{"compound": "MgCaAs2O7", "space_group": "C2", "method": "ML-r2SCAN + SOC", "spin-splitting energy ΔE (VB) [meV]": 0.00}
{"compound": "Sr2AuAs", "space_group": "P2/m", "method": "ML-r2SCAN + SOC", "spin-splitting energy ΔE (VB) [meV]": 0.00}
{"compound": "NaLaGe2O6", "space_group": "R3", "method": "ML-r2SCAN + SOC", "spin-splitting energy ΔE (VB) [meV]": 2.72}
{"compound": "ZrIrBi", "space_group": "F-43m", "method": "ML-r2SCAN + SOC", "spin-splitting energy ΔE (VB) [meV]": 0.17}
{"compound": "Rb6CaI8", "space_group": "R-3", "method": "ML-r2SCAN + SOC", "spin-splitting energy ΔE (VB) [meV]": 0.00}
{"compound": "Se13H11Cl3O", "space_group": "P-1", "method": "ML-r2SCAN + SOC", "spin-splitting energy ΔE (VB) [meV]": 0.00}
{"compound": "Ba10AlTi8NbSi10O50", "space_group": "P-1", "method": "ML-r2SCAN + SOC", "spin-splitting energy ΔE (VB) [meV]": 0.00}
{"compound": "Zn3GeF8", "space_group": "Cm", "method": "ML-r2SCAN + SOC", "spin-splitting energy ΔE (VB) [meV]": 0.94}
{"compound": "SrSn2Cl6·5H2O", "space_group": "C2/c", "method": "ML-r2SCAN + SOC", "spin-splitting energy ΔE (VB) [meV]": 0.00}
{"compound": "ordered RbTa1.5Nb1.5Te2O12", "space_group": "R3", "method": "ML-r2SCAN + SOC", "spin-splitting energy ΔE (VB) [meV]": 0.21}
{"compound": "RaCa2V2O8", "space_group": "R-3", "method": "ML-r2SCAN + SOC", "spin-splitting energy ΔE (VB) [meV]": 0.00}
{"compound": "Sr2GeTe2S2", "space_group": "P21/m", "method": "ML-r2SCAN + SOC", "spin-splitting energy ΔE (VB) [meV]": 0.00}
{"compound": "AgBiS2", "space_group": "P2/m", "method": "ML-r2SCAN + SOC", "spin-splitting energy ΔE (VB) [meV]": 0.00}
{"compound": "LiTiO(VO4)", "space_group": "Pnma", "method": "ML-r2SCAN + SOC", "spin-splitting energy ΔE (VB) [meV]": 0.00}
{"compound": "S10H11ClO2", "space_group": "P-1", "method": "ML-r2SCAN + SOC", "spin-splitting energy ΔE (VB) [meV]": 0.00}
{"compound": "RbAlTaO3F3", "space_group": "Ima2", "method": "ML-r2SCAN + SOC", "spin-splitting energy ΔE (VB) [meV]": 0.00}